Machine-learning estimates, not calculations

According to estimated HSE06, molybdenum on the gallium site paired with silicon on the gallium site in beta-Ga2O3 (C2/m) (remark: shallow levels aren't counted) has a ε(+4/+3) referenced to the valence band edge of 1.1 eV. According to ML-predicted HSE06, a single Si interstitial directly beside the F-on-Si substitution in Si-I (remark: shallow levels aren't counted) has a (0/-1) level measured from the valence band maximum of 0.8 eV. At the surrogate HSE06 level, the Ge_Al-Mn_Al complex in alpha-Al2O3 (remark: shallow levels aren't counted) shows a +2/+1 ionization level above the VBM of 1.76 eV. According to ML-predicted HSE06, the B_Hf-In_Hf complex in monoclinic HfO2 (remark: shallow levels aren't counted) has a transition level above valence band (0/-2) of 1.38 eV. According to ML-HSE06, substitutional Ga on the Al site with substitutional Si on the N site as its nearest neighbour in 2H-AlN (remark: shallow levels aren't counted) has a position of the 0/-1 level above the VBM of 2.5 eV. According to ML-predicted HSE06, the nearest-neighbour pair of the O monovacancy and substitutional P on the O site in fluorite CeO2 (remark: shallow levels aren't counted) has a +1/-1 level, VBM-referenced of 3.23 eV. According to estimated HSE06, a nearest-neighbor pair of substitutional scandium on the silicon sublattice and nitrogen substituting for silicon in 4H-SiC (P63mc) (remark: shallow levels aren't counted) has a -1/-2 thermodynamic level (from VBM) of 2.95 eV. According to surrogate HSE06, one Si atom in place of a host N atom and the Mg-on-Ga substitution on neighbouring sites in wurtzite GaN (P63mc) (remark: shallow levels aren't counted) has a E(-1/-2) − E_VBM of 2.41 eV. According to surrogate HSE06, a nearest-neighbor pair of a carbon atom occupying an oxygen site and beryllium in place of one silicon atom in alpha-quartz SiO2 (remark: shallow levels aren't counted) has a ε(+2/+1) above the valence band maximum of 2.88 eV.